La₂Ge₂ON₄ (101) surface [P2₁] by ML-GGA-PBEsol -> E_surf 1.16 J/m2